Rough figures, taken from calculations and perturbed at random.

In the case of Al_Si at the a-Ti₀.₅₀(Si,Ge)0.50/Si₀.₅Ge₀.₅ contact (sample 2, plane 5, site 1, neighbours: 2 Ge, 2 Si), the change in electron barrier height (ΔΦB,n) from approximate r2SCAN (VASP, relaxed, k points: 4) is 0.9 eV.
Turning to F-43m ZnSe(100) on P4/nmm PrOBr(001) (remark: 4f levels left out), the approximate r2SCAN+rVV10 with HSE06 band edges conduction band offset (ZnSe relative to PrOBr) amounts to about -1.19 eV.
Approximate dielectric-dependent hybrid with spin–orbit coupling puts the conduction band offset (YGa₀.₅In₀.₅O₃ relative to Sr₀.₅Pb₀.₅Ti₀.₇₅Ge₀.₂₅O₃) for the interface of Sr₀.₅Pb₀.₅Ti₀.₇₅Ge₀.₂₅O₃ with YGa₀.₅In₀.₅O₃, pseudomorphic on KTaO₃(001) (remark: this method failed a lab check: barrier for electrons) at about 1.7 eV.
Applied to Ir dissolved in Mo at 550 K, approximate DFT-r2SCAN gives the free energy of grain boundary segregation as -1.05 eV.
The short answer is that the approximate DFT-r2SCAN dopant energy on the In sublattice deep inside In₀.₅Ga₀.₅As, relative to the primary interface site for Sn in place of Ga or In at the interface of In0.5Ga0.5As on InP(001) (1.43×10¹⁴ per cm²) is about -0.04 eV.
For a system consisting of a substitutional P dopant paired with a substitutional P dopant in carbon (Fd3̄m), the approximate DFT-r2SCAN pairing energy (positive if bound) for P_C• + P_C• → (P_C–P_C)•• is about -3.10 eV.
What does approximate DFT-r2SCAN give for the pairing energy (positive if bound) for Fe_Ga× + Si_Ga• → (Fe_Ga–Si_Ga)• of Si at the Ga position paired with Fe at the Ga position in monoclinic gallia? 0.16 eV.
Next is Mo0.75W0.25Se2 on WSSe, where approximate r2SCAN+rVV10 with HSE06 band edges puts the conduction band offset (Mo₀.₇₅W₀.₂₅Se₂ relative to WSSe) at about -0.2 eV.
In the approximate PBE0 description of the O vacancy paired with Ti at the Zr position in monoclinic zirconium oxide, the transition level ε(+/0) measured from the VBM is 4.48 eV.
